Machine-learning estimates, not calculations

hcp Os (101̄1)/α-CdP₂ (100) junction
functional: ML-estimated r2SCAN+rVV10
remark: this method failed a lab check: work of separation
work of separation: 2.71 J m-2

hexagonal NbN (101̄0)/vacancy-ordered double perovskite Cs₂ZrCl₆ (100) junction
functional: ML-estimated r2SCAN+rVV10
remark: this method failed a lab check: work of separation
work of separation: 0.22 J m-2